Approximate values from a learned model for possibly hypothetical materials

Calculations on RbCuSeS3 [P213] with ML-DD-r2SCANH with spin-orbit coupling yield an estimated E_g of 3.42 eV.
With ML-hybrid DFT (HSE06), we obtain for Ta6NpO12 [R-3] an estimated E_g of 0.64 eV.
With ML-hybrid DFT (HSE06), we obtain for Si₁₀H₇F₃N₂O₂Se [P1̄, triclinic] an estimated E_g of 3.12 eV.
Calculations on In₃CdMn₄B₂O₁₃ [P1̄, triclinic] with ML-hybrid DFT (HSE06) yield an estimated E_g of 2.25 eV.
With ML-hybrid DFT (HSE06), we obtain for Ag₂Cd₂ZnTlF₉ [Pnma, orthorhombic] an estimated E_g of 3.96 eV.
Calculations on Ca2CoIrC2 [Pmmm] with ML-hybrid DFT (HSE06) yield an estimated E_g of 0.00 eV.
With ML-hybrid DFT (HSE06), we obtain for ZrAgKTe₃ [Cmcm, orthorhombic] an estimated E_g of 0.33 eV.
Calculations on Cr₂MnRb₂Se₆ [C2/m, monoclinic] with ML-hybrid DFT (HSE06) yield an estimated E_g of 0.69 eV.
Calculations on W₂Cl₈F [P1̄, triclinic] with ML-hybrid DFT (HSE06) yield an estimated E_g of 0.68 eV.
Calculations on HgMgSi₂P₄ [I4̄, tetragonal] with ML-hybrid DFT (HSE06) yield an estimated E_g of 2.15 eV.
Calculations on ClF·HF [P2₁/m, monoclinic] with ML-hybrid DFT (HSE06) yield an estimated E_g of 4.73 eV.
With ML-HSE06+D3, we obtain for ThCu₂Bi₆O₈I₂Br₆ [I4/mmm, tetragonal] an estimated E_g of 1.43 eV.
With ML-hybrid DFT (HSE06), we obtain for V₃YLa₄S₆O₆ [C2/m, monoclinic] an estimated E_g of 1.52 eV.
With ML-hybrid DFT (HSE06), we obtain for Ca₁₁H₁₂N₄O [P1̄, triclinic] an estimated E_g of 3.14 eV.
Calculations on Sn₄Co₃Te₃Se₈ [Cm, monoclinic] with ML-hybrid DFT (HSE06) yield an estimated E_g of 0.00 eV.
With ML-DD-r2SCANH, we obtain for Sr2B6O11 [P4bm] an estimated E_g of 9.66 eV.
With ML-hybrid DFT (HSE06), we obtain for In₄Mg₂SiGe₄ [P4̄m2, tetragonal] an estimated E_g of 0.00 eV.
Calculations on PuCuBa₂O₆ [I4/m, tetragonal] with ML-hybrid DFT (HSE06) yield an estimated E_g of 2.54 eV.
Calculations on GaCs₂BTe₄ [C2, monoclinic] with ML-hybrid DFT (HSE06) yield an estimated E_g of 2.17 eV.
With ML-DD-r2SCANH with spin-orbit coupling, we obtain for Zn2SrTi3O9 [Cmm2] an estimated E_g of 4.19 eV.
With ML-DD-RSH-CAM with spin-orbit coupling, we obtain for Al₂BeMgLiPTe₄ [P2₁, monoclinic] an estimated E_g of 3.09 eV.
With ML-hybrid DFT (HSE06), we obtain for GaAcEuO₄ [C2/c, monoclinic] an estimated E_g of 1.44 eV.
With ML-hybrid DFT (HSE06), we obtain for C₈H₁₂N₂O₅ [P1̄, triclinic] an estimated E_g of 4.47 eV.
Calculations on PdC₁₀N₂H₁₀I₂ [C2/m, monoclinic] with ML-G0W0 with spin-orbit coupling yield an estimated E_g of 3.47 eV.